In place of calculations or measurements, all entries below give a machine-learned model's estimate of what the named method would yield. Some random noise has been added.

The surrogate HSE06 hybrid DFT value of the Eb for neutral defects (> 0 is attractive) for Cl on Si's site next to La on Si's site in diamond cubic Si (Fd-3m) is 3.82 eV.
Applied to Ti-terminated PbTiO₃(100) coated with Co(0001), with P at 12.2 atoms per nm² at the boundary (remark: this method failed a lab check: a work of adhesion's change between two substrates), surrogate r2SCAN+rVV10 gives the work of separation as 0.44 J m⁻².
We report the surrogate HSE06 hybrid DFT incremental interstitial binding energy for diamond cubic Si containing a single Hf interstitial attached to the SbV complex (remark: all defects neutral) as about 3.4 eV.
Result for the Ti₃Ir/Si(110) interface with a substitutional N atom (remark: an idealized interface), surrogate r2SCAN meta-GGA level, interfacial dopant segregation energy: -2.0 eV.
The value we adopt for the surrogate r2SCAN meta-GGA relaxed film-substrate work of separation of Ag(111) on N-terminated Ta₂N(1̄21̄1) with 12.7 atoms of O per square nanometre trapped beneath the film (remark: not checked against measurements) is about 0.6 J m⁻².
The table lists the surrogate HSE06 hybrid DFT pair binding energy for neutral defects (positive = bound) for the Au-Fe pair (Au_{i}–Fe_{i}) in θ-alumina (No. 12) as about 2.6 eV.
Density functional theory with surrogate HSE06 hybrid DFT puts the E_bind for neutral pair from neutral constituents (energy cost of separating the pair) for the beryllium–ruthenium complex (Be_Ge–Ru_Si) in zincblende Si0.5Ge0.5 (chemically ordered alloy) at 0.5 eV.
[surrogate r2SCAN meta-GGA] The separation energy per unit area (after relaxation, impurity kept on the side that minimizes the energy) for TiAl(101) bonded to ZrO2-terminated BaZrO₃(001) with 0.92 ML of S in between (remark: not checked against measurements) is about 0.0 J m⁻².
Surrogate r2SCAN meta-GGA puts the segregation energy (negative when the best interface site is more stable than a site inside the semiconductor) for a substitutional Te atom at the boundary between SiGe₃(001) and a film of amorphous Y₀.₈Ta₀.₂O₁.₇ (remark: an idealized interface; a learned potential made the glass) at -0.9 eV.
Entry for Li on a lattice site complexed with Sb on a lattice site in α-germanium: surrogate HSE06 hybrid DFT binding energy of the complex for neutral pair from neutral constituents (positive means attraction) = 2.07 eV.
As for a platinum substitutional on silicon paired with interstitial fluorine in zinc-blende Si₀.₅Ge₀.₅ (F4̄3m, no. 216, ordered arrangement of the alloy atoms), the pair binding energy (> 0 is attractive) for neutral defects with surrogate HSE06 hybrid DFT comes out at 0.58 eV.
Within the surrogate HSE06 hybrid DFT approximation, the binding energy of the complex for neutral pair from neutral constituents (positive = bound) for the complex formed by arsenic at the oxygen position and fluorine at an interstitial site in bromellite (beryllium monoxide) takes the value about 3.55 eV.
[surrogate HSE06 hybrid DFT] The Eb (positive if bound) for neutral pair from neutral constituents for the complex formed by a substitutional Li impurity and a substitutional In impurity in elemental silicon is 1.53 eV.
The surrogate r2SCAN meta-GGA dopant segregation energy (best interface site relative to the semiconductor interior, negative if the interface is preferred) for Cl at an interstitial site at the Si(110) face beneath a layer of GdSi (remark: an idealized interface) is -6.38 eV.
The surrogate r2SCAN meta-GGA functional places the dopant segregation energy (best interface site relative to the semiconductor interior, negative if the interface is preferred) for an interstitial Li atom at the interface of Si(110) with an overlayer of NbPt₂ (relaxed from COD 1523673) (remark: an idealized interface) at -0.79 eV.
For substitutional N on the Si site at the buried interface of Na-covered SiGe(110) (remark: an idealized interface), we find the surrogate r2SCAN meta-GGA interfacial segregation energy to be about -1.8 eV.
